Machine-learning estimates, not calculations

estimated r²SCAN+rVV10 gives Fm-3m TbTe(100) on Fm-3m TaC(100) a work of separation (WoS) of 1.2 J m-2.
estimated r²SCAN+rVV10 gives Al(001) in contact with NbC(001) (remark: this method has passed no lab check, and failed one on pairs that react) an interfacial cleavage energy of 1.7 J m-2.
estimated r²SCAN+rVV10 predicts that MoSe2(0001)/Na3As(0001) has a work of separation (WoS) of 0.4 J m-2.
estimated r²SCAN+rVV10 gives Sc(0001) in contact with N-terminated Ta2N(0001) (remark: this method has passed no lab check, and failed one on pairs that react) an interfacial cleavage energy of 4.5 J m-2.
estimated r²SCAN+rVV10 gives Fm-3m Co2MnSn(110) on Pm-3m FeRh(110) a work of separation (WoS) of 4 J m-2.
estimated r²SCAN+rVV10 gives ZrW2(110)/Ca2Nb2O7(110) (remark: this method failed a lab check: work of separation) a work of separation (WoS) of 2 J m-2.
estimated r²SCAN+rVV10 gives Pmmn CuTe(001) on Pnnm NiSb2(010) a work of separation (WoS) of 0.4 J m-2.
estimated r²SCAN+rVV10 predicts that YGa2(10-11)/InSb(110) (remark: this method failed a lab check: work of separation) has a work of separation (WoS) of 1.1 J m-2.
estimated r²SCAN+rVV10 gives ScAl3(100)/TmMg(100) a work of separation (WoS) of 2.5 J m-2.
estimated r²SCAN+rVV10 predicts that MnS(100)/ScNiBi(110) has a work of separation (WoS) of 1.1 J m-2.
estimated r²SCAN+rVV10 gives SrCuAs(0001)/SrCl2(111) a work of separation (WoS) of 0.3 J m-2.
estimated r²SCAN+rVV10 gives Mo3B2(100)/Mo3Ga(100) a work of separation (WoS) of 5.2 J m-2.
estimated r²SCAN+rVV10 gives R-3m Sb(0001) on P42/mnm MgH2(100) (remark: this method failed a lab check: work of separation) a work of separation (WoS) of 0.2 J m-2.
estimated r²SCAN+rVV10 predicts that Cr(100)/Hf(0001) has a work of separation (WoS) of 3.4 J m-2.
estimated r²SCAN+rVV10 predicts that YSe(100)/ZrAl3(001) has a work of separation (WoS) of 2 J m-2.
estimated r²SCAN+rVV10 gives Nb(111)/PaN(111) a work of separation (WoS) of 3.7 J m-2.
estimated r²SCAN+rVV10 gives ZrTe2(0001)/rhombohedral LaAlO3(0001) (remark: this method failed a lab check: work of separation) a work of separation (WoS) of 0.3 J m-2.
estimated r²SCAN+rVV10 predicts that Fd-3m LaNi2(100) on P63/mmc YCuO2(10-10) (remark: this method failed a lab check: work of separation) has a work of separation (WoS) of 1.5 J m-2.
estimated r²SCAN+rVV10 predicts that NiAl(110)/Zr5Al3C(0001) has a work of separation (WoS) of 3.2 J m-2.
estimated r²SCAN+rVV10 gives Pb(001) in contact with N-terminated tungsten carbide-type TaN(10−12) (remark: this method has passed no lab check, and failed one on pairs that react) an interfacial cleavage energy of 0.9 J m-2.
estimated r²SCAN+rVV10 gives NbRu(111)/AuSn(10-11) a work of separation (WoS) of 3.4 J m-2.
estimated r²SCAN+rVV10 gives SnTe(111)/CuBr(111)A a work of separation (WoS) of 0.4 J m-2.
estimated r²SCAN+rVV10 predicts that RuO2(110)/TbTe(100) has a work of separation (WoS) of 2.9 J m-2.
estimated r²SCAN+rVV10 gives AlB2(0001)/BaAl2O4(0001) (remark: this method failed a lab check: work of separation) a work of separation (WoS) of 1.3 J m-2.
estimated r²SCAN+rVV10 predicts that Sr(10-11)/LaPb3(110) has a work of separation (WoS) of 1.5 J m-2.
estimated r²SCAN+rVV10 gives Ru(0001)/MgBe2N2(10-11) (remark: this method failed a lab check: work of separation) a work of separation (WoS) of 1.6 J m-2.
estimated r²SCAN+rVV10 gives NbP(001)/TiO2(101) [P42/mnm] (remark: this method failed a lab check: work of separation) a work of separation (WoS) of 2.9 J m-2.
estimated r²SCAN+rVV10 gives Pnma HfSi(001) on Fm-3m InTe(111) a work of separation (WoS) of 1.4 J m-2.
estimated r²SCAN+rVV10 predicts that Cmcm Nb2B3(111) on P63/mmc C(0001) has a work of separation (WoS) of 0.6 J m-2.
estimated r²SCAN+rVV10 gives TmAu(111)/ε-GaSe(0001) (remark: this method failed a lab check: work of separation) a work of separation (WoS) of 1.1 J m-2.
estimated r²SCAN+rVV10 gives La(111) in contact with YF3(001) (remark: this method failed a lab check: a work of adhesion's change between two substrates) an interfacial cleavage energy of 1.1 J m-2.
estimated r²SCAN+rVV10 predicts that Sr(001) on LiF(110) (rock salt structure) (remark: this method failed a lab check: a work of adhesion's change between two substrates) has an interfacial cleavage energy of 0.5 J m-2.